Estimates from a network trained on simulations for possibly hypothetical materials (not calculations).

ML-r²SCAN+U predicts that the V–Cr exchange defect in sodium chromium vanadium oxide (NaCrV$_2$O$_7$) in C2, monoclinic (charge: 0) has an energy to exchange two nearby atoms of 1.28 eV. ML-r²SCAN and r²SCAN+rVV10 gives Ba$_4$Sb$_2$SiSe$_{11}$ in Cmc2$_1$, orthorhombic a static permittivity of 16.3.